{"compound": "amorphous Ge91Te9", "method": "ML-r2SCAN+rVV10", "remark": "a learned potential made the glass", "Young's modulus of elasticity [GPa]": 68}